| compound | space group | method | optical reflectivity R at 650 nm [%] |
|---|---|---|---|
| CaCuSi3 | I4mm, tetragonal | ML-r2SCAN meta-GGA | 54.1 |